Estimated by a model fitted to DFT

| formula | theory | remark | work of separation W_sep [J/m²] |
|---|---|---|---|
| P63/mmc ScTe(10-10) on P-3m1 Ge2As2Te5(0001) | surrogate r2SCAN+rVV10 | this method failed a lab check: work of separation | 0.4 |
| tetragonal MoO2(101) on tetragonal Ta2B(101) | surrogate r2SCAN+rVV10 | - | 4 |
| Im-3m Na(110) on P3121 GeO2(10-11) | surrogate r2SCAN+rVV10 | this method failed a lab check: work of separation | 2.3 |
| orthorhombic SrRuO3(010) on orthorhombic ZrGe2(010) | surrogate r2SCAN+rVV10 | - | 4.8 |
| orthorhombic PtGe2(101) on trigonal CaCd2Sb2(10-11) | surrogate r2SCAN+rVV10 | this method failed a lab check: work of separation | 1 |
| Ce(001)/rock salt-structured HfN(110) interface | surrogate r2SCAN+rVV10 | this method has passed no lab check, and failed one on pairs that react | 3.1 |
| cubic LaH2(110) on tetragonal InGaAs2(100) [zincblende (110)] | surrogate r2SCAN+rVV10 | this method failed a lab check: work of separation | 2 |
| bcc Cs(111) on trigonal Ti6O(0001) | surrogate r2SCAN+rVV10 | - | 0.8 |
| hexagonal Co(0001) on tetragonal BaTe3(100) | surrogate r2SCAN+rVV10 | this method failed a lab check: work of separation | 1.8 |
| Pt(111) on Ti-ended CaTiO3(010) (orthorhombic perovskite structure) | surrogate r2SCAN+rVV10 | this method failed a lab check: a work of adhesion's change between two substrates | 1.4 |
| cubic LaTe(100) on cubic Ag2O(110) | surrogate r2SCAN+rVV10 | this method failed a lab check: work of separation | 3.2 |
| tetragonal TaMoN(001) on cubic Ba3SnO(110) | surrogate r2SCAN+rVV10 | - | 0.7 |